Surrogate-model predictions

3C-SiC, Cl at a C site next to H replacing a Si atom; ML-estimated HSE06; binding energy with pair and constituents neutral 5.92 eV
silicon, complex of Ag at a Si site and Bi on the Si site; ML-estimated HSE06; equilibrium binding energy at mid-gap 0.62 eV
hexagonal La2O3 [P-3m1], bromine at an oxygen site beside an aluminum atom occupying a lanthanum site; ML-predicted HSE06; binding energy, neutral complex from neutral partners 1.06 eV
zinc-blende GaAs [F-43m], Ta substituting for Ga beside Cu in place of one Ga atom; ML-HSE06; charge-conserving binding energy for Cu_Ga(-1) + Ta_Ga(+2) → Cu_Ga–Ta_Ga(+1) 0.66 eV
zinc-blende AlAs [F-43m], Na atom occupying an Al site beside a Lu_Al substitution; estimated HSE06; complex binding energy for total charge -2 0.01 eV
HfO2 [Pca21], Mn_i interstitial beside a Nb_Hf substitution; ML-estimated HSE06; binding energy of the -6 complex 0.14 eV
monoclinic Ga2O3, Br in place of one O atom next to a C atom at an interstitial site; surrogate HSE06; binding energy with the Fermi level at the conduction band's bottom -0.03 eV
beta-Si3N4, complex of Be on the Si site and Li substituting for Si; ML-predicted HSE06; binding energy when E_F lies at mid-gap -1.85 eV
zinc-blende InP [F-43m], one Ni atom in an interstitial position as a nearest neighbour of one Sn atom in place of a host In atom; ML-predicted HSE06; binding energy in the neutral charge state 0.07 eV
bixbyite Y2O3, 1NN complex of Zn substituting for Y with a single O interstitial; ML-predicted HSE06; complex binding energy, Zn_Y(-1) + O_i(0) → Zn_Y–O_i(-1) 0.52 eV
α-quartz SiO2, Fe on Si's site next to Sb on Si's site; ML-estimated HSE06; fixed-charge binding energy for Fe_Si(-1) + Sb_Si(+1) → Fe_Si–Sb_Si(0) 1.2 eV
crystalline InGaZnO4, with Ga and Zn ordered in rows, Zr_Zn-Zr_Zn complex; ML-predicted HSE06; charge-neutral pair binding energy -0.93 eV